# Approximate values from a learned model for real and hypothetical materials

Calculations on RbUO2(AsO4) (space group C2/c, no. 15) with ML-DD-RSH-CAM with spin-orbit coupling yield a predicted band gap of 6.85 eV. With ML-r2SCAN with HSE06's shift, we obtain for amorphous Al69Cu24W7 oxide (remark: a learned potential made the glass; this method failed a lab check) a predicted optical band gap (Tauc) of 4.16 eV.